| crystal | space group | functional | shear modulus G [GPa] |
|---|---|---|---|
| Mg4Be2AlV9N2 | P63/mmc | ML-r2SCAN | 78 |